Machine-learning estimates, not calculations

Q: What does surrogate r²SCAN+rVV10 give for BP(111)B with a MgPSe3(0001) overlayer?
A: The work of interfacial separation is 0.32 J/m2.